Output of a DFT surrogate for materials that may not exist

Compound; Space group; Method; Rigidity modulus [GPa]
Na3Sn12Bi2Pt2; Immm; ML-r2SCAN+rVV10; 15.8
disodium dimolybdate (Na2Mo2O7); P-1; ML-r2SCAN; 21.8